ML-RPBE predicts that the (211) surface plane of SrCdP4Pt4 in P4/m has a RPBE E_ad(HCOO) of -1.5 eV.

ML-RPBE predicts that the (110) surface plane of Cr3IrGa2 in P4mm has a DFT-RPBE adsorption energy E_ads of N of -0.6 eV.

ML-BEEF-vdW, on RPBE's structures predicts that the (010) surface plane of V4CrIr in Cmmm has a BEEF-vdW chlorine adsorption energy E_ads of -2.2 eV.

an ML model of the study of adsorption in HSE06+D4 (starting from r²SCAN+rVV10's structures) predicts that the (12-2) surface plane of NaCa2CoO4 in P2_1/m has a sulfur adsorption energy E_ads at the HSE06-D4 level of -0.2 eV.

ML-BEEF-vdW, on RPBE's structures gives the (11-20) surface plane of magnesium hafnate in R3c a BEEF-vdW hydrogen adsorption energy E_ads of 0.8 eV.

ML-RPBE gives the (101) surface plane of Al2InO6 in P4_2/mnm a DFT-RPBE adsorption energy E_ads of H of -2.3 eV.

ML-RPBE predicts that the (110) surface plane of Y2NbPd9 in P4/mmm has a RPBE E_ad(CO) of -1.4 eV.

an ML model of the study of adsorption in HSE06+D4 (starting from r²SCAN's structures) predicts that the (001) surface plane of ScZrSn4 in Amm2 has a hydrogen adsorption energy E_ads at the HSE06-D4 level of 0.0 eV.

ML-RPBE predicts that the (100) surface plane of Rb2Au3In in Pmma has a DFT-RPBE adsorption energy E_ads of O of 0.6 eV.

an ML model of the study of adsorption in HSE06+D4 (starting from r²SCAN's structures) predicts that the (131) surface plane of IrPt in C2/m has a HSE06-D4 adsorption energy of CO of -2.3 eV.

ML-r2SCAN predicts that the (10-10) surface plane of Sc2HfC2I in P6_3/mmc has an E_ad of S using r²SCAN of -2.5 eV.

ML-r2SCAN predicts that the (112) surface plane of FeCoRh4 in P4/mmm has an E_ad of H using r²SCAN of -0.7 eV.

ML-RPBE predicts that the (100) surface plane of NiHf3S6 in I4_1/amd has a DFT-RPBE adsorption energy E_ads of H of 0.2 eV.

ML-RPBE predicts that the (100) surface plane of Cr3Ru in Pm-3n has a DFT-RPBE adsorption energy E_ads of N of -1.7 eV.

ML-RPBE predicts that the (001) surface plane of LaPd2AsP in P4/nmm has a DFT-RPBE adsorption energy E_ads of H of -0.1 eV.

ML-RPBE predicts that the (0001) surface plane of yttrium in P6_3/mmc has a RPBE E_ad(OH) of -2.4 eV.

ML-RPBE gives the (110) surface plane of Ni2MnWO6 in Fm-3m a DFT-RPBE adsorption energy E_ads of O of 1.1 eV.

ML-RPBE predicts that the (100) surface plane of Ba4ZnCuGe2 in Imm2 has a RPBE E_ad(CH3) of 0.4 eV.

an ML model of the study of adsorption in HSE06 (starting from r²SCAN's structures) predicts that the (010) surface plane of Pd8Pt2Sn in C2/m has an E_ads of CO (HSE06) of -2.0 eV.

ML-RPBE gives the (100) surface plane of Sc2CSe in Fd-3m a DFT-RPBE adsorption energy E_ads of N of -0.6 eV.

an ML model of the study of adsorption in HSE06+D4 (starting from r²SCAN's structures) gives the (001) surface plane of Ir6Pd2B8Br3 in P-1 a hydrogen adsorption energy E_ads at the HSE06-D4 level of -0.4 eV.

ML-RPBE gives the (100) surface plane of V2W2Mo5 in P-1 a DFT-RPBE adsorption energy E_ads of H of -0.7 eV.

ML-r2SCAN predicts that the (0001) surface plane of Ce2Fe17H3 in R-3m has an E_ad of O using r²SCAN of -1.9 eV.

ML-RPBE predicts that the (0001) surface plane of diniobium carbide in P-31m has a RPBE E_ad(CO) of -2.6 eV.

ML-RPBE gives the (211) surface plane of LiTi2S4 in Fd-3m a RPBE E_ad(CO) of -0.5 eV.

an ML model of the study of adsorption in HSE06+D4 (starting from r²SCAN's structures) gives the (010) surface plane of Ti4N in Cmce a nitrogen adsorption energy E_ads at the HSE06-D4 level of -3.0 eV.

ML-RPBE gives the (110) surface plane of Ag7AsSe2S4 in P2_13 a DFT-RPBE adsorption energy E_ads of C of 4.2 eV.

ML-RPBE predicts that the (100) surface plane of La2In6Se9 in Fm-3m has a DFT-RPBE adsorption energy E_ads of H of 0.2 eV.

ML-RPBE predicts that the (0001) surface of Sr2CaSn6N6 in P3 has a DFT-RPBE adsorption energy E_ads of H of -0.1 eV.

ML-RPBE predicts that the (511) surface plane of Zn3Ni3As2Ru2 in Cmmm has a DFT-RPBE adsorption energy E_ads of C of 2.3 eV.

ML-r2SCAN predicts that the (0001) surface plane of Zr4AlN3 in P6_3/mmc has a ΔE_CO* (r2SCAN) of -3.2 eV.

ML-RPBE predicts that the (131) surface of Ta6C5 in C2/m has a DFT-RPBE adsorption energy E_ads of N of -1.4 eV.